A fitted model's guesses (not simulated directly)

With ML-DFT-r2SCAN, we obtain for a neutral La vacancy in LaNi4Al6 in P-6m2, #187 (La-rich) a defect formation enthalpy ΔHf of 4.01 eV. Calculations on a crystalline PtTa gate on a-Al2O3, with 7 interfacial O atoms per nm² with ML-DFT-r2SCAN (remark: a learned potential made the glass) yield a rigid work of separation of 2.35 J m⁻².